ML estimates for known or invented materials.

Task: estimate the ML-DFT-r2SCAN result for Ru₅Si₃ in Cm, no. 8.
Answer: formation energy -0.45 eV/atom

Q: What does ML-r2SCAN+rVV10 give for CaYAgSe₃ in P2₁/m, no. 11?
A: The static dielectric constant is 15.6.